## CaGa2As2(11-20) (R-3m)/InTaO4(010) (P2/c) junction
ML-r2SCAN+rVV10 results
remark: this method failed a lab check
work of separation (WoS): 1.16 J/m²

## largely disordered Ta3Be in contact with a-Al2O3
ML-r2SCAN results
remark: a learned potential made the glass
unrelaxed work of separation: 3.63 J/m²

## film of CuPd(110) on SiO2(110) (rutile type)
ML-r2SCAN+rVV10 with HSE06 band edges results
n-type SBH: 3.72 eV

## amorphous Sc0.6P0.4O1.9 on GaN
ML-r2SCAN with hybrid band edges results
remark: a learned potential made the glass; this method failed a lab check
ΔE_c (Sc0.6P0.4O1.9 minus GaN): 3.14 eV

## CaSc in contact with a-ZrO2
ML-r2SCAN results
remark: a learned potential made the glass; this method failed a lab check
eWF: 3.54 eV

## (121)-oriented orthorhombic Na3AlSb2 surface (space group Ibam), from the bulk band edges
ML-r2SCAN results
valence band maximum below the vacuum level: 3.60 eV

## amorphous In-doped ZnO (18 cation % In)
ML-r2SCAN+rVV10 results
remark: a learned potential made the glass
ΔE_f: -1.57 eV per atom

## monoclinic C10H11NO8La (space group P21)
ML-r2SCAN+rVV10 results
shear modulus: 12.0 GPa

## trigonal Ba3Co3Ge2SbO14 (space group P321)
ML-r2SCAN results
CBM effective mass: 12.2 m_e

## RbTbSe2(10-14) (R-3m) on a Bi2SiO5(110) (Cmc21) substrate, coincidence cell 2
ML-r2SCAN+rVV10 with HSE06 band edges results
remark: 4f levels left out
valence band offset of RbTbSe2 with respect to Bi2SiO5: 1.90 eV

## Zn3HgTe4 (space group I-42m), Zn on Te's site
ML-DD-RSH-CAM results
remark: further charges may be stable
ε(+1/0) − E_v: 0.99 eV

## V3Zr in contact with a-ZrO2
ML-r2SCAN results
remark: a learned potential made the glass; this method failed a lab check
eWF: 3.77 eV

## orthorhombic BiAuS2 (space group Pnma), neutral S vacancy (V_{S}), S-rich chemical potentials
ML-HSE06+D3 results
formation energy E_f: 1.54 eV

## amorphous HfLaScOx (Hf:La:Sc = 47:40:13)
ML-r2SCAN results
remark: a learned potential made the glass
low-frequency dielectric constant: 21.9

## tetragonal ScNi5P (space group P4/mmm)
ML-r2SCAN results
bare plasma frequency ω_pl: 2.80 eV

## cubic Ir (space group Fm-3m), dilute limit of Ga doping
ML-r2SCAN results
E_sol relative to the pure solute element: -0.46 eV

## hexagonal Mg2Sn (space group P-62c), neutral Mg vacancy (V_{Mg}), Mg-rich chemical potentials
ML-r2SCAN results
formation energy E_f: 0.66 eV

## Gd2BiO2(001) (I4/mmm)/GeTe(100) (Fm-3m)
ML-r2SCAN+rVV10 with HSE06 band edges results
remark: this method failed a lab check; 4f levels left out
n-type SBH: 0.21 eV

## triclinic DySbO4 (space group P-1), neutral O vacancy (V_{O}), O-rich chemical potentials
ML-r2SCAN+rVV10 results
formation energy E_f: 3.39 eV

## monoclinic Sc6SnSe3S2 (space group C2/m)
ML-r2SCAN results
bulk modulus B_0: 85 GPa

## monoclinic ErMn3 (space group Cm)
ML-r2SCAN results
remark: without LO-TO splitting
highest-frequency Γ mode without LO–TO splitting: 254 cm^-1

## Sc2Sn2O7 (space group Pmmn)
ML-r2SCAN results
estimated E_g: 2.70 eV

## tetragonal Fe4CoAl4Ge (space group P4/m)
ML-r2SCAN results
bare plasma frequency ω_pl: 2.68 eV

## tetragonal Ta5P3 (space group I4/mcm), P–Ta antisite pair, charge: 0
ML-r2SCAN results
energy required to interchange two atoms on nearby lattice sites: 3.96 eV